Estimated by a model fitted to DFT

Formula & Space group & System & Method & Result \\
\hline
α-Al2O3 & - & Zn at an Al site next to an extra, interstitial Al atom & ML-estimated HSE06 & stabilization energy of the pair in Zn_Al(-1) + Al_i(-1) → Zn_Al–Al_i(-2) 0.47 eV \\
rutile GeO2 & - & complex of Mn at an interstitial site and the F_O substitutional defect at nearest-neighbour separation & estimated HSE06 & binding energy (positive if they attract) (F_O(+1) + Mn_i(+3) → F_O–Mn_i(+4)) -0.99 eV \\
InGaZnO4 & P2/m & Be on the Zn site next to a F_O substitution, an ordered alloy & estimated HSE06 & fixed-charge binding energy for Be_Zn(0) + F_O(+1) → Be_Zn–F_O(+1) 0.3 eV \\
HfSiO4 & I41/amd & one La atom in place of a host Hf atom immediately neighbouring C at an interstitial site & ML-estimated HSE06 & binding energy with the Fermi level at the conduction band's bottom -0.81 eV \\
4H-SiC & - & first-neighbour pair formed by a single Ge atom replacing Si and Sn at a site normally held by C & surrogate HSE06 & energy lowering upon pairing, Ge_Si(0) + Sn_C(+1) → Ge_Si–Sn_C(+1) -0.07 eV \\
o-HfO2 & Pca21 & Fe on Hf's site next to N on O's site & estimated HSE06 & binding energy (positive if they attract) (Fe_Hf(0) + N_O(+3) → Fe_Hf–N_O(+3)) 1.77 eV \\
BN & F-43m & C occupying one N site as a nearest neighbour of an interstitial Ni atom & estimated HSE06 & binding energy associated with C_N(-1) + Ni_i(+1) → C_N–Ni_i(0) 1.64 eV \\
wurtzite GaN & P63mc & Co interstitial next to the Be-on-Ga substitution & ML-estimated HSE06 & complex binding energy, Be_Ga(0) + Co_i(+2) → Be_Ga–Co_i(+2) 2.09 eV \\
HfZrO4 & Pc & Y substituting for Hf and S occupying one O site on neighbouring sites, an ordered alloy & surrogate HSE06 & reaction energy gain for S_O(+6) + Y_Hf(-1) → S_O–Y_Hf(+5) 1.19 eV \\
zinc-blende GaSb & - & Ga on Sb's site next to Ge on Ga's site & surrogate HSE06 & binding energy evaluated at mid-gap 0.84 eV \\
bulk 2H-WS2 & - & Sb occupying one W site next to the B_W substitutional defect & ML-estimated HSE06 & complex binding energy, B_W(-2) + Sb_W(-1) → B_W–Sb_W(-3) -0.66 eV \\
α-SnO & P4/nmm & first-neighbour pair formed by the Cl interstitial and Fe occupying one Sn site & ML-HSE06 & association energy for Fe_Sn(0) + Cl_i(-1) → Fe_Sn–Cl_i(-1) 0.46 eV \\
silicon & - & B-on-Si substitution in the first coordination shell of O occupying one Si site & ML-HSE06 & pair binding energy at total charge +1 1.22 eV \\
hexagonal La2O3 & - & complex of a Ge atom occupying a La site and a Cr atom at an interstitial site & ML-HSE06 & pair binding energy at total charge 0 1.23 eV \\
rutile SnO2 & - & La-on-Sn substitution next to substitutional Zr on the Sn site & estimated HSE06 & binding energy (positive if they attract) (Fermi level at the valence band's top) 0.35 eV \\
zinc-blende GaAs & F-43m & nearest-neighbor pair of a Ti_Ga substitution and a C atom occupying an As site & surrogate HSE06 & binding energy (positive if they attract) (Fermi level at the conduction band's bottom) 0.07 eV \\
monoclinic Ga2O3 & - & S occupying one O site adjacent to an extra Be atom between lattice sites & ML-predicted HSE06 & complex binding energy, S_O(0) + Be_i(+2) → S_O–Be_i(+2) -0.04 eV \\
wurtzite AlN & - & substitutional Ge on the Al site and the Fe_Al substitutional defect side by side & estimated HSE06 & binding energy (attraction positive) for Fe_Al(0) + Ge_Al(+1) → Fe_Al–Ge_Al(+1) -0.01 eV \\
wurtzite ZnO & - & Si substituting for Zn adjacent to a single F interstitial & ML-predicted HSE06 & equilibrium binding energy at the valence band's top 0.18 eV \\
α-quartz SiO2 & - & complex of substitutional C on the Si sublattice and a Te_O substitution & ML-HSE06 & binding energy (positive if they attract) (C_Si(+1) + Te_O(+1) → C_Si–Te_O(+2)) 2.72 eV \\
diamond & - & nearest-neighbor pair of interstitial nickel and substitutional germanium on the carbon sublattice & surrogate HSE06 & binding energy when E_F lies at the valence band's top 0.11 eV \\
2H-MoS2 & P63/mmc & Mg_Mo substitutional defect with N at a site normally held by S as its nearest neighbour & ML-estimated HSE06 & complex binding energy for total charge -3 -0.46 eV \\
SiGe, ordered as zinc blende (the real alloy is random) & - & Be substituting for Ge adjacent to a single Hf atom replacing Si & surrogate HSE06 & binding energy (positive if they attract) (between neutral defects) 0.45 eV \\
zinc-blende GaP & F-43m & first-neighbour pair formed by the In_Ga substitutional defect and Se on the P sublattice & ML-estimated HSE06 & binding energy (positive if they attract) (between neutral defects) 0.03 eV \\
monoclinic ZrO2 & - & I on O's site next to Re on Zr's site & ML-predicted HSE06 & binding energy for all-neutral constituents 1.14 eV \\
rock-salt MgO & - & Cl_O-V_O complex & surrogate HSE06 & binding energy for E_F pinned at the conduction band's bottom 0.31 eV \\
zinc-blende ZnSe & - & Mo-on-Zn substitution adjacent to the O interstitial & ML-HSE06 & neutral binding energy 0.29 eV \\
rutile TiO2 & - & single La atom replacing Ti with an interstitial Ni atom as its nearest neighbour & ML-HSE06 & pair binding energy (La_Ti(-1) + Ni_i(0) → La_Ti–Ni_i(-1)) 0.16 eV \\
cubic AlAs & - & nearest-neighbor pair of a lithium interstitial and the arsenic vacancy & ML-predicted HSE06 & binding energy (Fermi level at the valence band's top) -0.48 eV \\
beta-Si3N4 & - & Al_Si-Te_N pair & estimated HSE06 & binding energy with pair and constituents neutral 5.15 eV \\
zinc-blende InP & F-43m & interstitial F adjacent to As occupying one In site & estimated HSE06 & association energy for As_In(+1) + F_i(-1) → As_In–F_i(0) 0.52 eV \\
cubic BAs & F-43m & O interstitial directly beside the C-on-As substitution & surrogate HSE06 & binding energy (positive if they attract) (between neutral defects) 0.71 eV \\